Estimates, from a fitted model

Each compound, then its ML-estimated shear modulus [GPa]
Al2Dy2O7Zn: 89
P0.99Te0.01: 19.7
Nd2SrEu2O7: 60
Cu2Ga0.14Ge0.86Se3: 22.2
Mg0.96Ca0.04O2H2: 36.3
Ag0.9Ge0.1: 25.1
TiC2: 134
CrCoIr: 153
Ag2SO2: 12.7
Fe2Ca3Br2O5: 35.5
WGa: 99
TbCrB3.76Al0.24: 180
NaRhO1.95S0.05: 66
GaCr4C3: 114
NaSi0.56Ge0.44: 12.5
SrNi2: 31.8